Estimates, from a fitted model

For each compound: ML-estimated band gap [eV]; ML-estimated formation enthalpy [eV/atom]; ML-estimated coefficient of thermal expansion [10⁻⁶/K]; ML-estimated bulk modulus [GPa]
Cd$_{2}$BN$_{2}$Cl: 2.70 -0.63 10.0 75
NaDy$_{5}$PbO$_{9}$: 3.94 -3.26 11.2 120
Ca$_{4}$Tl$_{6}$O$_{13}$: 2.37 -1.72 12.0 130
InSnAsO: 0.53 -0.77 13.0 52
Zn$_{0.46}$Hg$_{0.54}$Te: 0.61 -0.35 6.3 44
Li$_{0.4}$Ag$_{1.6}$CO$_{3}$: 3.08 -1.10 23.3 56
PbS$_{0.8}$Se$_{0.2}$ [Fm$\bar{3}$m]: 0.34 -0.50 20.7 53
YP2BiO8: 4.48 -2.66 8.3 90
SrCdGeO$_{4}$: 3.87 -2.26 9.1 90
Ba$_{0.15}$Sr$_{2.85}$Bi$_{1.06}$N$_{0.97}$O$_{0.05}$: 0.88 -1.07 14.5 49
Pb$_{1.4}$Mn$_{0.6}$SnSbO$_{6.5}$: 2.31 -1.69 9.2 120
Ba0.85Ca0.15Al2B2O7: 6.17 -3.16 4.6 80
Tl$_{2}$SnP$_{2}$O$_{6}$: 3.31 -1.85 17.6 26
Ge$_{6}$P$_{2}$Br$_{6}$N$_{6}$O$_{5}$: 3.85 -0.89 15.2 24
NdIO: 4.45 -2.98 17.8 39
LiCrSe$_{2}$: 0.94 -1.02 18.0 52
Ge$_{5}$Se$_{3}$S: 1.28 -0.26 15.1 31
Ge0.13Pb0.9Se0.87S0.1: 0.34 -0.45 19.3 45
LiTbO2: 5.60 -3.20 11.8 110
SrLi2HfS4: 3.28 -1.89 16.6 46
SiNCl: 6.23 -1.35 14.0 36
NbCu$_{2.55}$Ag$_{0.45}$Se$_{4}$ [P$\bar{4}$3m]: 2.12 -0.56 12.0 36
Na$_{2}$In$_{3}$AgSe$_{6}$: 1.81 -0.77 18.2 34
AgCrF$_{6}$: 1.99 -2.04 23.0 22
In$_{3}$TaS$_{4}$: 1.84 -0.69 19.7 22
CsRb6Gd2HgCl15: 4.48 -2.21 28.8 18
KCu4(LaO3)3 [P2/c]: 1.47 -2.22 14.0 110
Cd$_{2}$Cu$_{2}$GeSe$_{4}$S: 1.50 -0.47 9.0 59
Na$_{2}$PbGe$_{2}$Se$_{6}$ [I4/mcm]: 1.85 -0.64 18.1 23
ScAg$_{2}$FeS$_{4}$: 1.32 -0.90 9.6 66
CaSm$_{2}$O$_{4}$: 5.16 -3.62 11.5 110
TmV$_{2}$FeO$_{8}$ [I4$_{1}$/amd]: 2.05 -2.61 5.0 120